Estimated by a model fitted to DFT

- monoclinic HfO2 (P21/c), Ba on Hf's site next to P on O's site: ML-HSE06 binding energy (positive if they attract) (Ba_Hf(-2) + P_O(+1) → Ba_Hf–P_O(-1)) 1.73 eV